Cl6MgRbY [P-31c] was studied in ML-r2SCAN, where its r2SCAN gap without the coupling equals 5.86 eV.